Estimates for ideal, clean interfaces

TaNi2(001) on a V3B4(001) substrate; ML-r2SCAN+rVV10; work of separation 4.99 J/m²
Ti2AlN(0001) on a RbBr(100) substrate; ML-r2SCAN+rVV10 (remark: this method failed a lab check: work of separation); work of separation 0.44 J/m²